Machine-learning estimates, not calculations

Formula & Theory & Remark & W_sep [J/m²] \\
\hline
dihafnium silicide (211) [I4/mcm] on a RbSmS₂(0001) [R3̄m] substrate & estimated r²SCAN+rVV10 & this method failed a lab check: work of separation & 0.32 \\
molybdenum(110) [Im3̄m] on a silver bromide (100) [Fm3̄m] substrate & estimated r²SCAN+rVV10 & this method failed a lab check: work of separation & 1.76 \\
calcium orthostannate (111) [Pbam] on a gallium phosphide (110) [F4̄3m] substrate & estimated r²SCAN+rVV10 & - & 0.93 \\
YNi₂(100) [Fd3̄m] on a Zr₃GeO₈(001) [I4̄2m] substrate & estimated r²SCAN+rVV10 & this method failed a lab check: work of separation & 2.67 \\
yttrium diboride (101̄0) [P6/mmm] on a zirconium ditelluride (0001) [P3̄m1] substrate & estimated r²SCAN+rVV10 & - & 1.72 \\
Y₃Ge₄(001) [Cmcm] on a TiAlN₂(001) [P4/mmm] [rock salt (100)] substrate & estimated r²SCAN+rVV10 & - & 1.47 \\
scandium trialuminide (100) [Pm3̄m] on a titanium nickel tin (110) [F4̄3m] substrate & estimated r²SCAN+rVV10 & this method failed a lab check: work of separation & 2.89 \\
titanium aluminide (001) [P4/mmm] on an indium nitride (112̄0) [P6₃mc] substrate & estimated r²SCAN+rVV10 & this method failed a lab check: work of separation & 4.56 \\
Pnma SrSnO3(010) on F-43m AlP(100) & estimated r²SCAN+rVV10 & - & 2.01 \\
ruthenium(101̄0) [P6₃/mmc] on a strontium fluoride (110) [Fm3̄m] substrate & estimated r²SCAN+rVV10 & this method failed a lab check: work of separation & 0.7 \\
hafnium disulfide (0001) [P3̄m1] on a gallium nitride (0001)A [P6₃mc] substrate & estimated r²SCAN+rVV10 & - & 1.34 \\
Pmmn RuB2(001) on Fm-3m PbS(100) & estimated r²SCAN+rVV10 & this method failed a lab check: work of separation & 1.72 \\